Machine-learning estimates, not calculations

{"compound": "α-quartz GeO2", "system": "carbon on the oxygen site adjacent to hafnium on the germanium site (CO–HfGe)", "method": "surrogate HSE06", "remark": "shallow levels aren't counted", "transition level above valence band (-1/-2) [eV]": 4.22}
{"compound": "zinc-blende GaAs", "space_group": "F-43m", "system": "S on As's site next to interstitial Li", "method": "estimated HSE06", "remark": "shallow levels aren't counted", "transition level above valence band (+2/0) [eV]": 1.14}
{"compound": "polar orthorhombic HfO2", "space_group": "Pca2_1", "system": "lanthanum on the hafnium site adjacent to rhenium on the hafnium site (LaHf–ReHf)", "method": "ML-estimated HSE06", "remark": "shallow levels aren't counted", "transition level above valence band (+1/0) [eV]": 2.84}
{"compound": "GaP", "system": "tin on the gallium site adjacent to titanium on the gallium site (SnGa–TiGa)", "method": "ML-HSE06", "remark": "shallow levels aren't counted", "transition level above valence band (+1/0) [eV]": 1.56}
{"compound": "4H-SiC", "system": "zinc on the silicon site adjacent to interstitial oxygen (Zn_Si–O_i)", "method": "ML-HSE06", "remark": "shallow levels aren't counted", "transition level above valence band (-1/-2) [eV]": 2.06}
{"compound": "rutile SnO2", "system": "sodium on the tin site adjacent to interstitial hydrogen (Na_Sn–H_i)", "method": "ML-HSE06", "remark": "shallow levels aren't counted", "transition level above valence band (0/-1) [eV]": 0.91}
{"compound": "hafnon (HfSiO4)", "system": "iron on the silicon site adjacent to tungsten on the hafnium site (FeSi–WHf)", "method": "ML-estimated HSE06", "remark": "shallow levels aren't counted", "transition level above valence band (-2/-3) [eV]": 6.22}
{"compound": "InP", "system": "silver on the indium site adjacent to a vacancy on the phosphorus sublattice (AgIn–VP)", "method": "estimated HSE06", "remark": "shallow levels aren't counted", "transition level above valence band (+1/-1) [eV]": 0.71}
{"compound": "zircon-type ZrSiO4", "system": "vacancy on the oxygen sublattice adjacent to interstitial chromium (V_O–Cr_i)", "method": "ML-predicted HSE06", "remark": "shallow levels aren't counted", "transition level above valence band (+4/+3) [eV]": 2.08}
{"compound": "cubic Y2O3", "system": "lanthanum on the yttrium site adjacent to a vacancy on the yttrium sublattice (LaY–VY)", "method": "ML-predicted HSE06", "remark": "shallow levels aren't counted", "transition level above valence band (+1/0) [eV]": 1.02}
{"compound": "wurtzite ZnO", "space_group": "P63mc", "system": "interstitial vanadium (V, which isn't a vacancy) next to interstitial Zn", "method": "ML-predicted HSE06", "remark": "shallow levels aren't counted", "transition level above valence band (+2/+1) [eV]": 2.19}
{"compound": "tungstenite (WS2)", "space_group": "P6_3/mmc", "system": "titanium on the tungsten site adjacent to interstitial lithium (Ti_W–Li_i)", "method": "ML-predicted HSE06", "remark": "shallow levels aren't counted", "transition level above valence band (0/-1) [eV]": 0.17}
{"compound": "beta-Si3N4", "system": "beryllium on the silicon site adjacent to interstitial oxygen (Be_Si–O_i)", "method": "ML-estimated HSE06", "remark": "shallow levels aren't counted", "transition level above valence band (-2/-4) [eV]": 3.63}
{"compound": "alpha-quartz SiO2", "space_group": "P3221", "system": "Cu on Si's site next to interstitial N", "method": "estimated HSE06", "remark": "shallow levels aren't counted", "transition level above valence band (-2/-3) [eV]": 6.24}
{"compound": "beta-Ga2O3", "space_group": "C2/m", "system": "Be on Ga's site next to W on Ga's site", "method": "estimated HSE06", "remark": "shallow levels aren't counted", "transition level above valence band (0/-1) [eV]": 3.97}
{"compound": "tetragonal SrTiO3", "space_group": "I4/mcm", "system": "fluorine on the oxygen site adjacent to rhenium on the titanium site (FO–ReTi)", "method": "ML-predicted HSE06", "remark": "shallow levels aren't counted", "transition level above valence band (+1/0) [eV]": 3.31}
{"compound": "wurtzite GaN", "space_group": "P63mc", "system": "Be on Ga's site next to W on Ga's site", "method": "surrogate HSE06", "remark": "shallow levels aren't counted", "transition level above valence band (+1/0) [eV]": 2.36}
{"compound": "AlN", "system": "calcium on the aluminum site adjacent to tin on the aluminum site (CaAl–SnAl)", "method": "ML-estimated HSE06", "remark": "shallow levels aren't counted", "transition level above valence band (+2/+1) [eV]": 0.11}
{"compound": "CaF2", "space_group": "Fm-3m", "system": "Hf on Ca's site next to Zr on Ca's site", "method": "ML-predicted HSE06", "remark": "shallow levels aren't counted", "transition level above valence band (+2/+1) [eV]": 7.39}
{"compound": "cubic Sc2O3", "space_group": "Ia-3", "system": "Sn on Sc's site next to Sr on Sc's site", "method": "estimated HSE06", "remark": "shallow levels aren't counted", "transition level above valence band (+1/0) [eV]": 0.59}
{"compound": "c-In2O3", "system": "titanium on the indium site adjacent to interstitial chromium (Ti_In–Cr_i)", "method": "ML-HSE06", "remark": "shallow levels aren't counted", "transition level above valence band (+3/+2) [eV]": 1.89}
{"compound": "C", "space_group": "Fd-3m", "system": "Ag on C's site next to interstitial vanadium (V, which isn't a vacancy)", "method": "ML-estimated HSE06", "remark": "shallow levels aren't counted", "transition level above valence band (-1/-2) [eV]": 4.17}
{"compound": "hexagonal BN", "system": "carbon on the nitrogen site adjacent to interstitial chromium (C_N–Cr_i)", "method": "ML-HSE06", "remark": "shallow levels aren't counted", "transition level above valence band (0/-1) [eV]": 5.31}
{"compound": "monoclinic ZrO2", "space_group": "P2_1/c", "system": "tungsten on the zirconium site adjacent to zinc on the zirconium site (WZr–ZnZr)", "method": "ML-estimated HSE06", "remark": "shallow levels aren't counted", "transition level above valence band (0/-1) [eV]": 3.43}